Throughout this document, values are a machine-learned model's estimates of what the named functional would produce, not calculations or measurements. Some random noise has been added.

Note on substitutional Mg on the Si site sitting between the Nb$_{3}$Sn (relaxed from COD 1523423) film and the Si(001) surface (remark: an idealized interface): interfacial segregation energy (energy at the preferred interface site, taking the semiconductor interior as zero) with estimated r2SCAN meta-GGA is -2.55 eV.
Applied to a single Se atom replacing Si at the Si(001) face beneath a layer of Nb$_{3}$Pt (relaxed from COD 1538015) (remark: an idealized interface), estimated r2SCAN meta-GGA gives the energy of segregation (dopant at the optimal interface site minus dopant in the semiconductor) as -1.6 eV.
Result for Mg substituting for Si at the junction of Zr and Si(111) (remark: an idealized interface), estimated r2SCAN meta-GGA level, interfacial segregation energy (energy at the preferred interface site, taking the semiconductor interior as zero): -2.2 eV.
For the best-site segregation energy (interface minus semiconductor interior) of an interstitial Zn atom at the interface that Si(001) forms with RhGe (remark: an idealized interface), estimated r2SCAN meta-GGA yields about -2.02 eV.
